Output of a DFT surrogate for materials that may not exist (not calculations).

Within ML-DFT (r2SCAN), the orthorhombic InMgAgSe3(0 1 1) surface in C222, no. 21 is found to have an ionisation energy of 5.88 eV.
Within ML-r²SCAN+U and HSE06, orthorhombic AgNiGaNaF7 in Pnma, no. 62 is found to have a static dielectric constant κ of 6.9.
Within ML-DFT (r2SCAN), monoclinic SnSrCs2O3 in P2_1/m, no. 11 is found to have an estimated energy gap of 2.42 eV.
Within ML-hybrid DFT (HSE06), orthorhombic KSi3As3 in Cmc2_1, no. 36 is found to have an estimated energy gap of 1.68 eV.
Within ML-r²SCAN+rVV10 with HSE06 band edges, the hexagonal AuSn(10-11)/rock-salt LiF(100) contact (remark: this method failed a lab check) is found to have a barrier height ΦBn of 5.58 eV.
Pu3Mn4Te9W4O4 in Pm was studied in ML-r²SCAN+rVV10, where its Drude plasma frequency equals 0.60 eV.
a Pb(111) coating on ZrSi(210) (FeB structure) was studied in ML-r²SCAN+rVV10 (remark: this method failed a lab check), where its ideal work of separation (W_sep) equals 1.33 J m-2.
Within ML-DFT (r2SCAN), rhombohedral Ga2S3 in R-3c, no. 167 is found to have an isotope-pure κph at T = 300 K, averaged over directions (BTE, r2SCAN) of 3.02 W/mK.
Within ML-r²SCAN+rVV10, MoAgAsS in P63mc (temperature: 300) is found to have an isotope-pure κph at T = 300 K, averaged over directions (BTE, r2SCAN) of 7.5 W/mK.
CdTe(001) with a Mo3Ga overlayer was studied in ML-r²SCAN with HSE06 band edges (remark: this method failed a lab check), where its barrier height ΦBn equals 0.53 eV.
monoclinic C10H18Cl2Mo2O4Zn in C2/c, no. 15 was studied in ML-r²SCAN+rVV10, where its effective hole mass equals 18.5 m_0.
single-layer arsenene contacted by HfN(100) was studied in ML-r²SCAN+rVV10, where its unrelaxed separation energy per unit area equals 1.71 J m-2.
Mg0.51Ta0.37Si0.12O1.675 glass was studied in an ML model of a learned potential, where its dens. equals 5.25 g/cm^3.
Within ML-DFT (r2SCAN), Si(110) with a Co2Si overlayer, with S segregation is found to have a specific interface energy γi of 0.52 J m-2.
Hf5Si3 on Si(110), with segregated Be was studied in ML-DFT (r2SCAN), where its specific interface energy γi equals 0.90 J m-2.
tetragonal Hf4CaN5 in I4/m, no. 87 was studied in ML-DFT (r2SCAN), where its G-modulus equals 177 GPa.
Sr4Sb4Te7O7 in P2/m was studied in ML-r²SCAN+rVV10, where its G-modulus equals 18.8 GPa.
S on the Sr site in orthorhombic SrZnS2 in Pmn2_1, no. 31 was studied in ML-hybrid DFT (HSE06) (remark: further charges may be stable), where its charge-state transition level (+/0) referenced to the VBM equals 0.66 eV.
trigonal PbGeTeO6 in P312, no. 149 was studied in ML-DFT (r2SCAN), where its isotope-pure κph at T = 300 K, averaged over directions (BTE, r2SCAN) equals 5.3 W/mK.
Within ML-r²SCAN+rVV10 with HSE06 band edges, the cubic HfRu(110)/cubic ScF3(110) contact (remark: this method failed a lab check) is found to have a barrier height ΦBn of 2.03 eV.
Ca2ZrTiSi2O10 in P-1 was studied in ML-DFT (r2SCAN), where its isotope-pure κph at T = 300 K, averaged over directions (BTE, r2SCAN) equals 3.3 W/mK.
Within ML-r²SCAN+U, monoclinic Nb2NiCa2O8 in C2/c, no. 15 is found to have an electron effective mass of 5.6 m_0.
BaSiN2(N2) in P-3m1 was studied in ML-DFT (r2SCAN), where its formation energy equals -0.60 eV/atom.
trigonal ZnP2As in P3m1, no. 156 was studied in ML-r²SCAN, quasi-harmonic to first order, where its αV/3 at 300 K (r2SCAN) equals 7.6 ppm/°C.